Estimates, from a fitted model

For each compound: ML-estimated thermal conductivity λ [W m⁻¹ K⁻¹]; ML-estimated enthalpy of formation ΔH_f [eV/atom]; ML-estimated bulk modulus B [gigapascals]; ML-estimated volume per atom [Å³]; ML-estimated Young's modulus [gigapascals]
BiFeMg = 6.2, -0.08, 57, 21, 75
BeGeAs2 = 37.1, -0.21, 78, 19.6, 130
Mg6Ag6Ba3Sb8 = 1.29, -0.55, 43.2, 27, 65
Sn4Ta3Cl = 12.2, -0.32, 105, 21, 130
In9Se11 = 0.82, -0.59, 42.9, 25, 49
YbI3O4F10 = 1.05, -1.91, 22.8, 15.8, 33
Fe0.23Yb1.77Si2O7 = 4.67, -3.38, 149, 12.3, 180
ZnKCl3 = 0.89, -1.82, 17.3, 26, 23